Surrogate-model predictions

ML-estimated r2SCAN+rVV10 gives a Pnma BaCO3(001)/F-43m GaP(110) junction a work per unit area to separate the interface into two free surfaces of 0.37 J m-2.